Surrogate-model predictions

diamond cubic Si (Fd3̄m), Mnᵢ–Mnᵢ center / estimated HSE06 / pair binding energy (positive if bound) for Mnᵢ (q = +1) + Mnᵢ (q = +1) -> (Mnᵢ–Mnᵢ) (q = +2) 0.77 eV
zinc blende AlAs (F4̄3m), P_Al–Zn_Al center / estimated HSE06 / pair binding energy (positive if bound) for P_Al (q = +2) + Zn_Al (q = -1) -> (P_Al–Zn_Al) (q = +1) 0.74 eV
bixbyite In₂O₃ (Ia3̄), Li_In–P_O center / surrogate HSE06 / pair binding energy (positive if bound) for Li_In (q = -1) + P_O (q = +5) -> (Li_In–P_O) (q = +4) 5.13 eV
cubic BAs, La_B–Nb_B center / ML-predicted HSE06 / pair binding energy (positive if bound) for La_B (q = 0) + Nb_B (q = +2) -> (La_B–Nb_B) (q = +2) 0.2 eV
romarchite (SnO), F_O–Liᵢ center / ML-HSE06 / pair binding energy (positive if bound) for neutral pair from neutral constituents -0.18 eV
antiferrodistortive TiSrO₃, V_Sr–Clᵢ center / ML-estimated HSE06 / pair binding energy (positive if bound) for V_Sr (q = -2) + Clᵢ (q = +1) -> (V_Sr–Clᵢ) (q = -1) 1.09 eV
wurtzite AlN (P63mc), Mn on Al's site next to Mn on Al's site / estimated HSE06 / pair binding energy (positive if bound) for Fermi level in the middle of the gap -0.06 eV
baddeleyite (ZrO₂), C_Zr–Cl_O center / ML-predicted HSE06 / pair binding energy (positive if bound) for C_Zr (q = 0) + Cl_O (q = +1) -> (C_Zr–Cl_O) (q = +1) 1.98 eV
hexagonal GaN, B_Ga–Crᵢ center / surrogate HSE06 / pair binding energy (positive if bound) for Fermi level in the middle of the gap 1.3 eV
fluorite CaF₂, P_F–Oᵢ center / ML-estimated HSE06 / pair binding energy (positive if bound) for P_F (q = 0) + Oᵢ (q = -1) -> (P_F–Oᵢ) (q = -1) 2.35 eV
sphalerite ZnSe, P_Zn–Niᵢ center / surrogate HSE06 / pair binding energy (positive if bound) for neutral pair from neutral constituents 0.65 eV
monoclinic HfO2 (P21/c), P on Hf's site next to interstitial K / ML-predicted HSE06 / pair binding energy (positive if bound) for P_Hf (q = -1) + Kᵢ (q = +1) -> (P_Hf–Kᵢ) (q = 0) 0.97 eV
cubic diamond (C), Si_C–Coᵢ center / ML-HSE06 / pair binding energy (positive if bound) for neutral pair from neutral constituents 0.13 eV
β-Si3N4 (P63/m), Sr on Si's site next to Zr on Si's site / ML-HSE06 / pair binding energy (positive if bound) for Sr_Si (q = -1) + Zr_Si (q = 0) -> (Sr_Si–Zr_Si) (q = -1) 0.43 eV
4H-SiC (P63mc), Mg on Si's site next to interstitial N / ML-predicted HSE06 / pair binding energy (positive if bound) for neutral pair from neutral constituents 2.4 eV
diamond-cubic Ge, Sb_Ge–Naᵢ center / ML-predicted HSE06 / pair binding energy (positive if bound) for Sb_Ge (q = +1) + Naᵢ (q = +1) -> (Sb_Ge–Naᵢ) (q = +2) -0.29 eV
rutile SnO2 (P42/mnm), Lu on Sn's site next to W on Sn's site / ML-estimated HSE06 / pair binding energy (positive if bound) for Fermi level at the conduction band minimum 0.63 eV
α-Al₂O₃, Ga_Al–Naᵢ center / surrogate HSE06 / pair binding energy (positive if bound) for Ga_Al (q = 0) + Naᵢ (q = +1) -> (Ga_Al–Naᵢ) (q = +1) 0.07 eV
rutile GeO₂, Be_Ge–Sc_Ge center / ML-predicted HSE06 / pair binding energy (positive if bound) for Be_Ge (q = -1) + Sc_Ge (q = -1) -> (Be_Ge–Sc_Ge) (q = -2) 0.11 eV
rhombohedral AlLaO₃, Cu_Al–Y_La center / ML-estimated HSE06 / pair binding energy (positive if bound) for Cu_Al (q = 0) + Y_La (q = 0) -> (Cu_Al–Y_La) (q = 0) 0.15 eV
HfSiO4 (I41/amd), interstitial H next to interstitial N / ML-estimated HSE06 / pair binding energy (positive if bound) for Hᵢ (q = +1) + Nᵢ (q = -2) -> (Hᵢ–Nᵢ) (q = -1) 2.38 eV
cubic Y₂O₃ (Ia3̄), Ti_Y–Beᵢ center / ML-estimated HSE06 / pair binding energy (positive if bound) for Ti_Y (q = 0) + Beᵢ (q = 0) -> (Ti_Y–Beᵢ) (q = 0) 0.6 eV
ZnGaInO₄ (P2/m), Ga_Zn–Ta_In center, ordered alloy structure / ML-estimated HSE06 / pair binding energy (positive if bound) for Ga_Zn (q = +1) + Ta_In (q = +2) -> (Ga_Zn–Ta_In) (q = +3) -0.55 eV
2H-MoS₂ (P6₃/mmc), Cl_S–Naᵢ center / estimated HSE06 / pair binding energy (positive if bound) for Cl_S (q = 0) + Naᵢ (q = +1) -> (Cl_S–Naᵢ) (q = +1) -0.04 eV